{"formula": "tetragonal SrMg2H6(111) slab", "sg": "P4/mmm", "case": "from the bulk band edges", "xc": "ML-DFT-r2SCAN", "VBM depth below vacuum [eV]": 5.4}
{"formula": "triclinic Sr4Ir7Ge6", "sg": "P-1", "xc": "ML-DFT-r2SCAN", "ωp [eV]": 2.3}
{"formula": "hexagonal La5AuIn3", "sg": "P63/mcm", "xc": "ML-DFT (LDA)", "modulus of rigidity (G) [GPa]": 20}
{"formula": "AuLu deposited on a-SiO2", "xc": "ML-DFT-r2SCAN", "remark": "a learned potential made the glass; this method failed a lab check", "effective work function of the metal on the dielectric [eV]": 3.5}
{"formula": "tetragonal AgCr3Bi4(100) slab", "sg": "P42/m", "xc": "ML-DFT-r2SCAN", "specific surface energy [J/m²]": 0.5}
{"formula": "orthorhombic K2LiInS4(010) slab", "sg": "Fddd", "case": "from the bulk band edges", "xc": "ML-DFT-HSE06", "VBM depth below vacuum [eV]": 5.5}
{"formula": "triclinic Fe10B4H5N4F15", "sg": "P1", "xc": "ML-r2SCAN+U", "hole eff. mass [m0]": 28}
{"formula": "monoclinic NaLi2ErO3", "sg": "P21/c", "case": "at T = 300 K", "xc": "ML-DFT-r2SCAN", "lattice thermal conductivity κl in the absence of isotopic disorder [W m⁻¹ K⁻¹]": 4}
{"formula": "monoclinic MnTc2O6", "sg": "C2/c", "xc": "ML-r2SCAN+U", "heat of formation [eV per atom]": -1.7}
{"formula": "orthorhombic LuSc2Al9", "sg": "Fmmm", "xc": "ML-DFT-r2SCAN", "bulk resistivity at room temperature [μΩ cm]": 12}
{"formula": "Nb24InGaAg3Pt3", "sg": "Pm-3", "xc": "ML-DFT-r2SCAN", "ωp [eV]": 2.6}
{"formula": "rhombohedral Sr9Ag3SnRh3", "sg": "R-3m", "xc": "ML-DFT-r2SCAN", "modulus of rigidity (G) [GPa]": 15}